At the ML-r2SCAN+rVV10 level, Y$_{6}$SbTe$_{3}$Se$_{2}$ (C2/m) shows an ω$_{p}$ of 3.4 eV.
According to ML-r2SCAN, Mg2Ir5ZnP2 (F-43m) has an ω$_{p}$ of 3.5 eV.
According to ML-r2SCAN, Zr$_{6}$BAs$_{2}$ (P$\bar{6}$2m) has an ω$_{p}$ of 2.2 eV.
According to ML-r2SCAN, SeVZnSi (I$\bar{4}$m2) has an ω$_{p}$ of 2.7 eV.
At the ML-r2SCAN level, LaNi4Sb2 (I4/mcm) shows an ω$_{p}$ of 3.1 eV.
According to ML-r2SCAN, La$_{2}$ScPd$_{4}$Ga$_{3}$ (P$\bar{4}$m2) has an ω$_{p}$ of 3.4 eV.
According to ML-r2SCAN, Sr$_{12}$In$_{7}$CuIr$_{7}$ (P$\bar{3}$m1) has an ω$_{p}$ of 2.1 eV.
According to ML-r2SCAN, V$_{3}$Mo$_{2}$Al (P4/mmm) has an ω$_{p}$ of 3.1 eV.
At the ML-r2SCAN level, HfZrAuCo (F-43m) shows an ω$_{p}$ of 3.6 eV.
According to ML-r2SCAN+rVV10, TaNi$_{6}$In (P6$_{3}$/mmc) has an ω$_{p}$ of 2.1 eV.
According to ML-r2SCAN, Ba$_{2}$PdPtIn$_{4}$ (Amm2) has an ω$_{p}$ of 3.7 eV.
According to ML-r2SCAN, Y$_{16}$AlGa$_{3}$SiAg$_{3}$ (P4/mcc) has an ω$_{p}$ of 1.4 eV.